Machine-learning estimates (not calculations).

Fm-3m ZrN(100) on Im-3m Li(100)
functional: ML-r2SCAN+rVV10
remark: this method failed a lab check
interface separation energy: 1.36 J/m^2

hexagonal AlN(11-20) grown on tetragonal Hf5Te4(110)
functional: ML-r2SCAN+rVV10
remark: this method failed a lab check
interface separation energy: 1.15 J/m^2

monoclinic ZnAs2(100) grown on cubic SrTiO3(110)
functional: ML-r2SCAN+rVV10
remark: this method failed a lab check
interface separation energy: 0.67 J/m^2

P63/mmc Sc2O2S(0001) on P4/nmm Ba2OTe(001)
functional: ML-r2SCAN+rVV10
remark: this method failed a lab check
interface separation energy: 0.39 J/m^2